Surrogate-model predictions for known or invented materials.

Calculations on the Sb(0001)/ML GaSe junction with ML-r²SCAN+rVV10 yield a rigid work of separation of 0.2 J m-2.
With ML-HSE06 hybrid DFT, we obtain for Zn on Al's site in AgMg2AlTe4 [I-42m] (remark: further charges may be stable) an acceptor ionization energy (0/1-) of 0.3 eV.
With an ML model of the study of adsorption in HSE06 (starting from r²SCAN+rVV10's structures), we obtain for a (210)-oriented surface of BaPtCd [Pnma] a sulfur adsorption energy calculated with the HSE06 hybrid functional of -1.4 eV.
Calculations on a-In43Ag15Te42 (at.%) with ML-r²SCAN+rVV10 (remark: a learned potential made the glass) yield a ΔEf of -0.2 eV per atom.
Calculations on Rb2NaLiGd4S8 [Cmcm] with ML-r2SCAN meta-GGA yield a r2SCAN electronic dielectric constant of 4.8.
With ML-r²SCAN+U, we obtain for KBaLaTi2ReO9 [P3m1] a formation enthalpy of -3.0 eV per atom.
Calculations on O vacancy in Ca3Zn3Se2O12 [Ia-3d] with ML-r²SCAN with HSE06 band edges (remark: further charges may be stable) yield a transition level ε(1+/0) measured from the VBM of 2.2 eV.
With ML-r²SCAN+rVV10, we obtain for a-Ga18Ge44Sb21Se17 (at.%) (remark: a learned potential made the glass) a ΔEf of 0.0 eV per atom.
With ML-r2SCAN meta-GGA, we obtain for Lu3Tc on amorphous ZrO2 (remark: a learned potential made the glass; this method failed a lab check) an effective work function (EWF) of 3.6 eV.
Calculations on Sb4Te3Se3 [Pba2] with ML-r²SCAN+rVV10 yield a B0 of 27 GPa.
Calculations on Pb2RbI5 [I4/mcm] with ML-rev-vdW-DF2 yield an estimated band-gap energy of 2.1 eV.
Calculations on face-centered cubic Al(110) on stannite-type Cu2CdGeTe4(001) with ML-r²SCAN+rVV10 with HSE06 band edges (remark: this method failed a lab check) yield a φBn of 0.1 eV.
With ML-r2SCAN meta-GGA, we obtain for Re3Ga [Pm-3n] a formation enthalpy of 0.2 eV per atom.
Calculations on the body-centered cubic Ta(110)/orthorhombic MoGe2(001) interface with ML-r²SCAN+rVV10 (remark: this method failed a lab check) yield an interface separation energy of 4.4 J m-2.
Calculations on the Os(10-10)/ML antimonene junction with ML-r²SCAN+rVV10 yield a rigid work of separation of 3.1 J m-2.
With ML-r2SCAN meta-GGA, we obtain for Ba4Ca2Nb6O21 [P21/c] a B0 of 111 GPa.
Calculations on a (100)-oriented surface of SmRhBi [Pnma] with ML-r2SCAN meta-GGA yield an E_vac − EF of 2.7 eV.
Calculations on Ba3MoO5 [I4/mcm] with ML-HSEsol yield an estimated band-gap energy of 1.7 eV.
Calculations on a-Sr0.58Ge0.42O0.93N0.327 with an ML model of a learned potential yield a ρ of 4.3 g cm⁻³.
With ML-r²SCAN+U, we obtain for RaPaCoNiPdO8 [C2/c] a formation enthalpy of -2.1 eV per atom.
With ML-r²SCAN+rVV10, we obtain for a (0001)-oriented surface of Sc6InFe2S3 [R-3] an E_vac − EF of 4.0 eV.
Calculations on YScZn2Sn2 [P63/mmc] with ML-r2SCAN meta-GGA yield a Drude plasma energy ħΩ_p of 2.4 eV.
With ML-r2SCAN meta-GGA, we obtain for Au2TiGa [P-6m2] a shear modulus of 35 GPa.
With ML-r2SCAN meta-GGA, we obtain for a (100)-oriented surface of Hf5Se8 [C2/m] a surface energy per unit area of 0.5 J m-2.